About these data: all values are estimated by a machine-learned model of the named method and are neither calculated nor measured. Some random noise has been added.

Based on ML-estimated r2SCAN, the segregation energy per atom (most stable interface position minus a position inside the semiconductor) for an interstitial W atom at the interface between amorphous Lu0.8Ti0.2O1.6 and Si(001) (remark: an idealized interface; a learned potential made the glass) is estimated at about -0.5 eV.
What does ML-estimated r2SCAN give for the bulk-to-interface segregation energy of Al at an interstitial site at the EuSi2/Si(110) interface (remark: an idealized interface)? about -3.0 eV.
System: a complex of the Nb-on-Al substitution and Br at a site normally held by O at nearest-neighbour separation in α-Al2O3 (remark: all defects neutral); functional: ML-estimated HSE06; binding energy: -0.9 eV.
The total cluster binding energy obtained with ML-estimated HSE06 for a vacant site bordered by three Al in substitutional positions in Si (Fd-3m) (remark: all defects neutral) is 3.6 eV.
According to ML-estimated HSE06, the neutral-pair binding energy for the N_Ge substitutional defect with one Hf atom in an interstitial position as its nearest neighbour in Ge equals 2.67 eV.
Estimated dopant segregation energy (best interface site relative to the semiconductor interior, negative if the interface is preferred) for a substitutional Zn atom placed at the Ti3Cu4-on-Si(110) interface (remark: an idealized interface) (ML-estimated r2SCAN): about -2.1 eV.
This section concerns a complex of Ti at a site normally held by Si and Re at a site normally held by Si at nearest-neighbour separation in 3C-SiC, whose neutral-state binding energy in ML-estimated HSE06 is about 0.6 eV.
Density functional theory with ML-estimated HSE06 puts the pair dissociation energy (energy needed to split the neutral pair into isolated neutral defects) for the Cr_i defect directly beside one Hf atom in place of a host Si atom in SiGe, ordered as zinc blende (the real alloy is random) at about 0.8 eV.
For an interface holding 0.56 ML of Mg between Ru(0001) and B-ended aluminium diboride-type VB2(0001) (remark: this method has passed no lab check, and failed one on pairs that react), the ML-estimated r2SCAN+rVV10 interfacial work of separation is about 3.31 J/m².
For an extra Zn atom between lattice sites and a single N atom replacing O on neighbouring sites in rhombohedral LaAlO3, we find the ML-estimated HSE06 pair binding strength (energy by which the neutral pair lies below its separate neutral constituents) to be about 4.0 eV.
Method: ML-estimated HSE06; property: binding energy (energy released when two neutral defects form a neutral pair); structure: one B atom in an interstitial position next to one Sn atom in place of a host Y atom in bixbyite Y2O3; value: about 1.3 eV.
The pair binding strength (energy by which the neutral pair lies below its separate neutral constituents) that ML-estimated HSE06 assigns to Te on the O sublattice in the first coordination shell of C at a site normally held by O in GeO2 (P42/mnm) is 1.62 eV.
Within the ML-estimated HSE06 approximation, the pair binding strength (energy by which the neutral pair lies below its separate neutral constituents) for In at a site normally held by Al and the Bi-on-As substitution in adjacent positions in the zinc-blende AlAs lattice takes the value about 0.52 eV.
What does ML-estimated HSE06 give for the overall cluster binding energy (all species neutral, positive when more stable than the fully separated parts) of a vacancy decorated with three Se and one Be on adjacent substitutional sites in silicon? 9.8 eV.
